Estimates, from a fitted model

# ML-estimated volume per atom [Å³/atom]; ML-estimated linear coefficient of thermal expansion [10⁻⁶/K]
Sm26Ru8Al9: 25.6 12.6
Zn2Cs4SbBr13: 35.6 35.8
P6_3/mmc Ce3Si: 27.8 11.6
Sm0.04Gd0.96O0.7H1.6: 11.73 13.2
C3H9Zr2N9: 10.83 17.9
NiEuSb: 22.7 15.2
CdGdKTe3: 34.4 19.9
Fd-3m Si0.084Sn0.005Pb0.02I0.891: 45.3 34.4
Al2Mn9Ge8H8O32: 10.94 7.6
Sc2BaSe6: 25.6 14.9
AgTl5V6Se27: 25.9 17.5
P-6m2 CaRbCClO3: 17.50 19.7
K2Fe3H6Se3O16: 11.89 17.9
ZnZr2P3O12: 13.38 2.2
H4In1.92Mn0.08Ge8O21: 11.51 7.2
Co4Si5: 12.00 10.2
PdS2O5: 14.71 18.6
BSbPd5: 14.34 12.4
Rb3SiNO3F6: 16.22 32.7
Ba2B8Rh7: 13.14 8.1
Sc2.4Co5H22C9.6O14: 10.26 16.8
NbAl2: 16.07 10.0
YHf2O3: 13.25 8.6
H4Hg5S3O2: 17.62 23.8
Sr3Si5: 24.5 13.9
Mo3RbI7: 36.8 29.9
Sr9Mg6In2P12: 25.2 12.6
Cu3Nb2Na3Cs3O11: 16.55 15.7
Ba2H8Se3N2O12: 12.36 24.9
V4Ti2C2NO17: 14.27 9.4
LaPS: 23.0 11.1
Pna2_1 Cs2O3Se2: 25.2 33.5